{"compound": "BaY2Zn3", "space_group": "P4/mmm, No. 123", "method": "ML-r2SCAN", "minimum plasma energy ħω_p [eV]": 2.4}